Machine-learning estimates for materials that may not exist (not simulated directly):

Calculations on ScGa3Si9N6O10 (P4, #75) with ML-HSE06 yield an electronic permittivity of 3.59.
With ML-r2SCAN+U and PBEsol+U, we obtain for AlAu3Fe4O12 (Im-3) an electronic permittivity of 9.8.
Calculations on Na10Mn2CoSnS9 (Cm, #8) with ML-HSE06 yield an electronic permittivity of 4.08.
Calculations on Ti3SnO8 (I-42m, #121) with ML-r2SCAN yield an electronic permittivity of 5.89.
Calculations on CdCN3H6Br3 (C2/c, #15) with ML-r2SCAN and r2SCAN+rVV10 yield an electronic permittivity of 3.10.
With ML-r2SCAN, we obtain for BaPbF6 (R-3) an electronic permittivity of 2.59.
With ML-r2SCAN, we obtain for RbSi2P3 (C2/c, #15) an electronic permittivity by r2SCAN of 7.43.
Calculations on ZnGa2Te2S2 (P6/mmm, #191) with ML-r2SCAN and r2SCAN+rVV10 yield an electronic permittivity of 7.19.
With ML-r2SCAN, we obtain for Na3SbO4 (I-43m, #217) an electronic permittivity of 3.00.
With ML-HSE06, we obtain for NH5LuP3O10 (C2/c) an electronic permittivity of 2.49.
With ML-HSE06, we obtain for Bi(BF4)F (P4/n, #85) an electronic permittivity of 2.67.
With ML-r2SCAN, we obtain for K2Be3ZnGe2Se7 (R3m, #160) an electronic permittivity by r2SCAN of 6.47.
With ML-r2SCAN, we obtain for YWN3 (R3c, #161) an electronic permittivity by r2SCAN of 10.6.
Calculations on LaAlGe3O9 (P-6, #174) with ML-r2SCAN yield an electronic permittivity by r2SCAN of 3.23.
With ML-HSE06, we obtain for LiAgGe2Te3 (Cm) an electronic permittivity of 18.3.
With ML-r2SCAN and r2SCAN+rVV10, we obtain for NbO2Cl2·H2O (Pmn21, #31) an electronic permittivity of 3.34.
Calculations on CaAl2CuO6 (R3, #146) with ML-r2SCAN+U and HSE06 yield an electronic permittivity of 6.12.
Calculations on Ba4HfZrPtO10 (P-4m2, #115) with ML-r2SCAN yield an electronic permittivity of 4.81.
With ML-HSE06, we obtain for Ca3Al2O6 (P21, #4) an electronic permittivity of 2.87.
Calculations on YOBr (Pmmn) with ML-r2SCAN and r2SCAN+rVV10 yield an electronic permittivity of 3.48.
Calculations on NaLaO2 (I41/amd) with ML-r2SCAN yield an electronic permittivity of 3.59.
With ML-r2SCAN, we obtain for Mg5TeO3S (P-1) an electronic permittivity by r2SCAN of 4.65.
Calculations on Ba7CuNi4F25 (I4132, #214) with ML-r2SCAN+U and HSE06 yield an electronic permittivity of 2.66.
With ML-r2SCAN, we obtain for LaVO4 (Pbcn, #60) an electronic permittivity by r2SCAN of 4.31.
Calculations on B2TeS4 (I4/m, #87) with ML-HSE06 yield an electronic permittivity of 7.69.
Calculations on FeC2O2Sr2H10Cl2 (P-1, #2) with ML-HSE06 yield an electronic permittivity of 2.74.
Calculations on Ag8Rh7SbS16 (Cm, #8) with ML-r2SCAN and r2SCAN+rVV10 yield an electronic permittivity of 13.8.
Calculations on LaFe3IrAs12 (R-3, #148) with ML-r2SCAN yield an electronic permittivity by r2SCAN of 25.4.
Calculations on Ca2Al2Ge2Te (P63/mmc, #194) with ML-r2SCAN yield an electronic permittivity of 11.9.
Calculations on InSiSe3 (C2/m, #12) with ML-r2SCAN yield an electronic permittivity of 7.81.
Calculations on K3Na2ReO6 (C2/m, #12) with ML-r2SCAN yield an electronic permittivity by r2SCAN of 3.43.
Calculations on Li4NiHfO6 (C2, #5) with ML-r2SCAN and HSE06 yield an electronic permittivity of 4.70.